# Neural-network predictions for materials that may not exist (not calculations)

Calculations on crystalline Ta3Zn on amorphous HfSiO4 with ML-DFT (r2SCAN) (remark: a learned potential made the glass) yield a work of adhesion Wad for rigid separation of 2.41 J m⁻².
Calculations on a largely disordered CoLa/a-SiO2 gate stack with ML-DFT (r2SCAN) (remark: a learned potential made the glass) yield a work of adhesion Wad for rigid separation of 2.69 J m⁻².
Calculations on a crystalline AlCdC2/a-ZrO2 gate stack with ML-DFT (r2SCAN) (remark: a learned potential made the glass) yield a work of adhesion Wad for rigid separation of 2.46 J m⁻².
Calculations on Mo3Cd on amorphous HfO2 with ML-DFT (r2SCAN) (remark: a learned potential made the glass) yield a work of adhesion Wad for rigid separation of 1.25 J m⁻².
With ML-DFT (r2SCAN), we obtain for a BaTi/a-Al2O3 gate stack (remark: a learned potential made the glass) a work of adhesion Wad for rigid separation of 2.45 J m⁻².
With ML-DFT (r2SCAN), we obtain for a HfMo/a-Al2O3 gate stack (remark: a learned potential made the glass) a work of adhesion Wad for rigid separation of 3.45 J m⁻².
Calculations on a NbTc/a-ZrO2 gate stack with ML-DFT (r2SCAN) (remark: a learned potential made the glass) yield a work of adhesion Wad for rigid separation of 3.13 J m⁻².
Calculations on a Ta3In/a-ZrO2 gate stack, with 7 O/nm² at the interface with ML-DFT (r2SCAN) (remark: a learned potential made the glass) yield a work of adhesion Wad for rigid separation of 2.57 J m⁻².
Calculations on a crystalline Al3V/a-SiO2 gate stack with ML-DFT (r2SCAN) (remark: a learned potential made the glass) yield a work of adhesion Wad for rigid separation of 0.79 J m⁻².
With ML-DFT (r2SCAN), we obtain for a crystalline TaYN2/a-HfO2 gate stack, with 4.5 O/nm² at the interface (remark: a learned potential made the glass) a work of adhesion Wad for rigid separation of 4.54 J m⁻².
Calculations on a crystalline Ir3W/a-Al2O3 gate stack with ML-DFT (r2SCAN) (remark: a learned potential made the glass) yield a work of adhesion Wad for rigid separation of 1.97 J m⁻².
With ML-DFT (r2SCAN), we obtain for a Ni3Zr/a-ZrO2 gate stack (remark: a learned potential made the glass) a work of adhesion Wad for rigid separation of 2.97 J m⁻².
With ML-DFT (r2SCAN), we obtain for a crystalline MoN/a-HfO2 gate stack (remark: a learned potential made the glass) a work of adhesion Wad for rigid separation of 2.33 J m⁻².
With ML-DFT (r2SCAN), we obtain for crystalline Nb3ZrN4 on amorphous ZrO2 (remark: a learned potential made the glass) a work of adhesion Wad for rigid separation of 2.32 J m⁻².
Calculations on Cu3Tc on amorphous Al2O3 with ML-DFT (r2SCAN) (remark: a learned potential made the glass) yield a work of adhesion Wad for rigid separation of 1.12 J m⁻².
Calculations on a crystalline MoTa/a-HfO2 gate stack with ML-DFT (r2SCAN) (remark: a learned potential made the glass) yield a work of adhesion Wad for rigid separation of 2.89 J m⁻².
Calculations on a MoNi/a-HfSiO4 gate stack with ML-DFT (r2SCAN) (remark: a learned potential made the glass) yield a work of adhesion Wad for rigid separation of 1.29 J m⁻².
Calculations on a crystalline Ti3ZrN4/a-SiO2 gate stack with ML-DFT (r2SCAN) (remark: a learned potential made the glass) yield a work of adhesion Wad for rigid separation of 0.94 J m⁻².
With ML-DFT (r2SCAN), we obtain for a largely disordered Ga/a-Al2O3 gate stack (remark: a learned potential made the glass) a work of adhesion Wad for rigid separation of 0.71 J m⁻².
Calculations on a Mo3Ta/a-Al2O3 gate stack, with 2 O/nm² at the interface with ML-DFT (r2SCAN) (remark: a learned potential made the glass) yield a work of adhesion Wad for rigid separation of 2.28 J m⁻².
Calculations on a crystalline NbTi/a-ZrO2 gate stack, with 4.5 O/nm² at the interface with ML-DFT (r2SCAN) (remark: a learned potential made the glass) yield a work of adhesion Wad for rigid separation of 3.72 J m⁻².
Calculations on a crystalline NbN/a-HfSiO4 gate stack, with 7 O/nm² at the interface with ML-DFT (r2SCAN) (remark: a learned potential made the glass) yield a work of adhesion Wad for rigid separation of 2.49 J m⁻².
With ML-DFT (r2SCAN), we obtain for crystalline AgMo on amorphous HfO2 (remark: a learned potential made the glass) a work of adhesion Wad for rigid separation of 1.44 J m⁻².
With ML-DFT (r2SCAN), we obtain for a Tc3Ni/a-Al2O3 gate stack (remark: a learned potential made the glass) a work of adhesion Wad for rigid separation of 1.89 J m⁻².